Estimates, from a fitted model

# ML-estimated thermal conductivity k [W/(m K)]; ML-estimated bulk modulus B [GPa]
La0.26Yb1.74Si2O7 is 3.85 142
CsAgSe is 0.59 21.5
Pd0.53Cu0.47 is 133 164
Ga2SrGeSe6 is 0.70 38.7
Mg2Ge0.19Si0.81 is 4.15 55
SrYBaS3F is 1.52 57
Al1.23Sb0.77Te0.3 is 16.3 55
PCl7 [Pnma] is 1.23 7.6